ML estimates for real and hypothetical materials:

[ML-r2SCAN] Ca₂Cd₄Se₄₈Ti₂₁ [Cm, #8]: polaron binding energy Ep (holes) = 29 meV
[ML-r2SCAN] LiS₂V [R3m, #160]: polaron binding energy Ep (holes) = 41 meV
[ML-r2SCAN] AsLa₃O₇ [Cmcm, #63]: polaron binding energy Ep (holes) = 279 meV
[ML-r2SCAN] Ag₃S₄Ta [I4̄, #82]: polaron binding energy Ep (holes) = 16 meV